Estimated by a model fitted to DFT

{"compound": "diamond cubic Si", "space_group": "Fd-3m", "system": "Se on Si's site next to interstitial Mn", "method": "estimated HSE06", "binding energy Eb for (Se_Si–Mn_i)^{×} formed from Se_Si^{×} + Mn_i^{×} (isolated defects minus complex) [eV]": 1.05}